crystal; space group; functional; hydrostatic bulk modulus [GPa]
Ge2La2Rh; #12; ML-r2SCAN; 74